# Surrogate-model predictions for known or invented materials (not simulated directly)

When Na6La3Zn3Sb3P2O11 [P4/nmm] (at 300 K) is calculated with ML-r2SCAN meta-GGA, the isotopically pure lattice thermal conductivity is 2.57 W/(m K). When LiLaYNbSe6 [P-1] (temperature: 300) is calculated with ML-r2SCAN meta-GGA, the mean lattice thermal conductivity with one isotope of each element at 300 K by the Boltzmann equation in r2SCAN is 1.03 W/(m K).